Machine-learning estimates, not calculations

According to ML-r2SCAN+rVV10, cubic Cu(111) deposited on orthorhombic MgGeN2(100) (remark: this method failed a lab check: work of separation) has a work per unit area to separate the interface into two free surfaces of 1.99 J/m^2.
At the ML-r2SCAN+rVV10 level, hexagonal Be(10-11) deposited on hexagonal Ti2GaN(10-10) shows a work per unit area to separate the interface into two free surfaces of 1.9 J/m^2.
According to ML-r2SCAN+rVV10, Fm-3m Rh(110) on C2/m Pt3Si(110) has a work per unit area to separate the interface into two free surfaces of 3.97 J/m^2.
At the ML-r2SCAN+rVV10 level, cubic ZrRu(111) deposited on hexagonal TaSi2(0001) shows a work per unit area to separate the interface into two free surfaces of 4.92 J/m^2.
According to ML-r2SCAN+rVV10, orthorhombic Cu3Al(001) deposited on cubic K2Te(111) (remark: this method failed a lab check: work of separation) has a work per unit area to separate the interface into two free surfaces of 0.48 J/m^2.
At the ML-r2SCAN+rVV10 level, La(111) bonded to Na2O(110) (antifluorite type) (remark: this method failed a lab check: a work of adhesion's change between two substrates) shows a reversible work per unit area to separate the interface into two free surfaces of 1.49 J/m^2.
At the ML-r2SCAN+rVV10 level, hexagonal Ti2GaC(10-10) deposited on hexagonal BaNiO3(10-10) (remark: this method failed a lab check: work of separation) shows a work per unit area to separate the interface into two free surfaces of 1.85 J/m^2.
At the ML-r2SCAN+rVV10 level, R-3m RbDyO2(10-14) on Pnma YF3(101) shows a work per unit area to separate the interface into two free surfaces of 0.92 J/m^2.
At the ML-r2SCAN+rVV10 level, cubic Cu3Au(110) deposited on cubic CoS2(100) shows a work per unit area to separate the interface into two free surfaces of 1.73 J/m^2.
According to ML-r2SCAN+rVV10, P-421c Pd4Se(001) on Pnma MoO3(100) (remark: this method failed a lab check: work of separation) has a work per unit area to separate the interface into two free surfaces of 1.04 J/m^2.
At the ML-r2SCAN+rVV10 level, Al(001) bonded to Ti-terminated CaTiO3(010) (orthorhombic perovskite type) (remark: this method failed a lab check: a work of adhesion's change between two substrates) shows a reversible work per unit area to separate the interface into two free surfaces of 1.31 J/m^2.
According to ML-r2SCAN+rVV10, orthorhombic Sr3SiO(010) deposited on cubic Ar(100) has a work per unit area to separate the interface into two free surfaces of 0.14 J/m^2.